Approximate values from a learned model for possibly hypothetical materials (not first-principles results):

Formula & Space group & Theory & Distance to the next conduction band [eV] \\
\hline
Pr$_2$MoB$_2$O$_9$ & P$\bar{1}$ & ML-r²SCAN & 0.02 \\